Output of a DFT surrogate for known or invented materials (not simulated directly).

hexagonal HfCdGe [P-62m]; ML-r2SCAN; optical reflectivity R at 650 nm 51.6 %
orthorhombic Na2PtSe2 [Cmc2_1]; ML-r²SCAN+SOC; valence-band spin splitting 8.09 meV
monoclinic Pd2Cu3 [C2/m]; ML-r2SCAN; D(EF) with spin-orbit interaction 0.328 per eV per atom
monoclinic Li6Ni3In5GaO15 [C2/c]; ML-r²SCAN shifted to the HSE06 gap; limiting efficiency of a 0.5-micrometre-thick solar cell based on the direct absorption spectrum 0.1 %
tetragonal CaRuGa [P4/nmm]; ML-r2SCAN; volume-specific absorption cross-section σ_abs/V of a small sphere in H₂O (400–700 nm) 17.6 μm²/μm³
tetragonal Fe4Al5Sb [P4/nmm]; ML-r2SCAN; min(E_non-FM) − EFM -23 meV per magnetic atom
orthorhombic Cu3CrGa4O10 [Pca2_1]; ML-r2SCAN; electron–LO-phonon coupling constant αe 1.99
zircon erbium vanadate, (001) surface plane; ML-r2SCAN; occupied surface-state level above the bulk VBM 0.364 eV
Rb2Y2O(BO3)2 [P21/c]; ML-r²SCAN shifted to the HSE06 gap; estimated absorption onset energy minus bandgap 0.548 eV
hexagonal AlGe2N3 [P-6m2]; ML-r2SCAN; crystallographic density Dx 4.86 g/cm^3
Na3CuF8 [Pm-3m]; ML-r2SCAN; θD 363 K
rhombohedral AlF3 (aluminum trifluoride) [R-3c]; ML-r2SCAN; total infrared absorption intensity 1442 km/mol